Cr<sub>2</sub>ZnC (P6<sub>3</sub>/mmc, hexagonal) by ML-DFT-r2SCAN → ρ(300 K) 59 micro-ohm cm
Ca8Pt2Sn (C2/m) by ML-DFT-r2SCAN → ρ(300 K) 56 micro-ohm cm
SrAg<sub>3</sub>Se<sub>3</sub> (R-3, rhombohedral) by ML-DFT-r2SCAN → ρ(300 K) 106 micro-ohm cm
Ba<sub>6</sub>In<sub>5</sub>N (R-3c, rhombohedral) by ML-DFT-r2SCAN → ρ(300 K) 237 micro-ohm cm
MnNiGa (Pnma, orthorhombic) by ML-DFT-PBEsol → ρ(300 K) 17 micro-ohm cm
Pr3V9Ni2B2N6 (P3) by ML-DFT-r2SCAN → ρ(300 K) 92 micro-ohm cm
Ni<sub>3</sub>MoSb<sub>2</sub> (P6<sub>3</sub>/mmc, hexagonal) by ML-DFT-r2SCAN → ρ(300 K) 53 micro-ohm cm
Be3Cu2Ni5Ge5 (Pnma) by ML-DFT-r2SCAN → ρ(300 K) 23 micro-ohm cm
Ta<sub>3</sub>Fe<sub>2</sub> (P4/mbm, tetragonal) by ML-DFT-r2SCAN → ρ(300 K) 57 micro-ohm cm
Ce<sub>3</sub>FeB<sub>7</sub> (Cmcm, orthorhombic) by ML-DFT-r2SCAN → ρ(300 K) 91 micro-ohm cm
DyPd2Al2 (I4/mmm) by ML-DFT-r2SCAN → ρ(300 K) 18 micro-ohm cm
Y<sub>24</sub>Ti<sub>7</sub>FeSb<sub>40</sub> (P1, triclinic) by ML-DFT-r2SCAN → ρ(300 K) 86 micro-ohm cm